Predictions of a model fitted to DFT for real and hypothetical materials (not calculations)

According to ML-r2SCAN with hybrid band edges, the InAlAs2/amorphous La0.9Ca0.1O1.45 interface (remark: a learned potential made the glass; this method failed a lab check) has a CBO (La0.9Ca0.1O1.45 minus InAlAs2) of 1.8 eV.

According to ML-r2SCAN+rVV10, N6F22B10Ge2 (space group P2/c) has a ΔH_f of -2.5 eV per atom.

According to ML-r2SCAN+U, trigonal CrHfSnO6 (space group #163) has a G-modulus of 100 GPa.

According to an ML model of a learned potential, 64Al2O3–26Y2O3–10Ta2O5 glass (mol%) has a density of 4.3 g/cc.

According to ML-r2SCAN meta-GGA, tetragonal Ta4Pd3Zn (space group #123) has a plasma frequency ω_p of 5.6 eV.

According to ML-r2SCAN meta-GGA, CaBi2 on a ZnO(0001) substrate has an interfacial energy σ of -1.5 J/m².

According to ML-HSE06 hybrid DFT, S on Zn's site in Zn3OS2 (space group Cc) (remark: further charges may be stable) has a (0/+1) charge transition level above the VBM of 0.9 eV.

According to ML-r2SCAN meta-GGA, amorphous Co73B18Zr9 (remark: a learned potential made the glass; the modulus is about 15% above a fully relaxed glass's) has an E-modulus of 166 GPa.

At the ML-r2SCAN+rVV10 level, Cs2AgScCl6 (space group R-3m) shows a valence-band hole effective mass of 2.5 m₀.

According to ML-r2SCAN+rVV10, rhombohedral InF3(10-14)/tetragonal NbP(001), lattice match 2 (remark: this method failed a lab check) has an interfacial work of separation of 3.2 J/m².

According to ML-r2SCAN+rVV10, a neutral Hf vacancy in HfMo6Te8 (space group R-3) (Hf-rich) has a defect formation energy of 2.2 eV.

According to ML-r2SCAN+rVV10, the (132) tetragonal Cd4CuS5 surface (space group #82) has a surface energy σ of 0.6 J/m².

At the ML-r2SCAN meta-GGA level, orthorhombic Zn2Ge5O12 (space group #19) shows a static dielectric constant of 10.

At the ML-r2SCAN+U level, monoclinic AgNi(CO3)2 (space group #15) shows a bulk elastic modulus of 104 GPa.

According to ML-r2SCAN meta-GGA, tetragonal LiMgInF6 (space group #102) has a m_e* of 0.6 m₀.

According to an ML model of the study of adsorption in HSE06+D4 (starting from r2SCAN's structures), the (031) surface of Dy6Co2Ga (space group Immm) has an energy of adsorption of sulfur from D4-corrected HSE06 of -3.9 eV.

At the ML-r2SCAN+rVV10 level, monoclinic La2SiO5(010)/trigonal SiO2(01-11), lattice match 4 (remark: this method failed a lab check) shows an interfacial work of separation of 1.8 J/m².

According to ML-r2SCAN+rVV10, tetragonal CdInSe2 (space group #123) has a plasma frequency ω_p of 5.0 eV.

At the ML-HSE06 hybrid DFT level, C substituting for As (C_As) in tetragonal ordered InAs0.5P0.5 (space group #115) (remark: further charges may be stable) shows a (-1/0) charge transition level above the VBM of 0.0 eV.

At the ML-r2SCAN+U level, the (101) surface of Ra3Fe2O5 (space group Immm) shows a surface energy σ of 0.7 J/m².

According to ML-r2SCAN+rVV10, In6Sb2AsP2N (space group C2/c) has a bulk elastic modulus of 61 GPa.

At the ML-r2SCAN meta-GGA level, amorphous SiO2/HfO2 with an oxide layer of Ac (remark: a learned potential made the glass; this method failed a lab check; the HfO2 is largely crystalline) shows a ΔV_T of -0.60 V.

At the ML-r2SCAN+rVV10 level, the (011) orthorhombic KAlSnP2 surface (space group #62) shows an ionisation energy of 3.6 eV.

According to ML-r2SCAN+rVV10, P4/nmm AgLaOS(001) on Aem2 Bi2TeO5(100) (remark: this method failed a lab check) has an interfacial work of separation of 0.8 J/m².